amorphous Ge40Si11Se49 by ML-DFT-HSE06 (remark: a learned potential made the glass) => predicted E<sub>g</sub> excluding tail states 1.89 eV
Cu<sub>2</sub>ZnSiTeS<sub>3</sub> [Cm], Ga at the Zn position (GaZn) by ML-DFT-HSE06 (remark: further charges may be stable) => (+/0) CTL above the VBM 1.31 eV
molybdenum iron arsenide MoFe<sub>6</sub>As<sub>4</sub> [I4mm], (110) surface by ML-DFT-r2SCAN => surface energy per unit area 0.70 J m⁻²
intermetallic La<sub>3</sub>RuPb [Cmcm] by ML-DFT-r2SCAN => modulus of rigidity 18.5 GPa
amorphous Sn<sub>0.7</sub>Ti<sub>0.3</sub>O<sub>2</sub> on top of SiGe<sub>3</sub> by ML-r2SCAN with hybrid band edges (remark: a learned potential made the glass; this method failed a lab check) => electron tunneling barrier -0.10 eV
SrLi<sub>2</sub>SiB<sub>2</sub>S<sub>7</sub> [I222] by ML-DFT-r2SCAN => static ε<sub>r</sub> 9.2
ErS/InAlAs<sub>2</sub>(110) Schottky junction by ML-DFT-r2SCAN => interfacial energy per unit area (γ<sub>int</sub>) 0.31 J m⁻²
intermetallic IrPd<sub>3</sub> [I4/mmm] by ML-DFT-r2SCAN => predicted band gap 0.00 eV
(O2)Bi2F6 [Cmce] by ML-r2SCAN+rVV10 => CBM effective mass 3.7 m_0
Cs<sub>2</sub>Rb<sub>2</sub>LuTiF<sub>11</sub> [P4/mbm] by ML-DFT-HSE06 => predicted band gap 5.35 eV
C<sub>11</sub>H<sub>14</sub>AuCl<sub>4</sub>IOS [P-1] by ML-r2SCAN+rVV10 => CBM effective mass 3.5 m_0
intermetallic Ba<sub>3</sub>Mg<sub>3</sub>Al<sub>3</sub>Au [P-3c1] by ML-DFT-r2SCAN => Drude plasma energy ħΩ_p 2.46 eV
melt-quenched amorphous Si–As–Sb–Se (9 at.% Si, 40 at.% As, 8 at.% Sb and 43 at.% Se) by an ML model of a learned potential => specific mass 4.18 g/cm³
zirconium magnesium nitride Zr<sub>3</sub>MgN [P-31m] by ML-DFT-r2SCAN => Drude plasma energy ħΩ_p 2.79 eV
NbNi<sub>3</sub>/Ge(100) Schottky junction by ML-DFT-r2SCAN => interfacial energy per unit area (γ<sub>int</sub>) 0.76 J m⁻²
palladium antimonide PdSb<sub>2</sub> [Pa-3], (111) surface by ML-DFT-r2SCAN => surface energy per unit area 0.84 J m⁻²